Estimated by a model fitted to DFT

formula & symmetry & system & functional & result \\
\hline
alpha-gallium nitride & - & vanadium in an interstitial position neighboring substitutional tellurium on the nitrogen site & ML-estimated HSE06 & complex binding energy for $\mathrm{Te_{N}}$[+] + $\mathrm{vanadium_{i}}$[0] -> ($\mathrm{Te_{N}}$–$\mathrm{vanadium_{i}}$)[+] (energy released on pairing) 0.42 eV \\
α-Al2O3 & - & single K interstitial paired with Ti at a site normally held by Al at nearest-neighbour distance & ML-predicted HSE06 & stabilization energy of the pair in Ti_Al(-1) + K_i(-1) → Ti_Al–K_i(-2) 0.63 eV \\
diamond cubic Si & Fd-3m & complex of a Se_Si substitution and interstitial Na & estimated HSE06 & binding energy (positive if they attract) (Se_Si(0) + Na_i(+1) + e⁻ → Se_Si–Na_i(0)) 0.57 eV \\
bixbyite In2O3 & Ia-3 & 1NN complex of a single O vacancy with one Mn atom in an interstitial position & ML-estimated HSE06 & charge-neutral pair binding energy 0.89 eV \\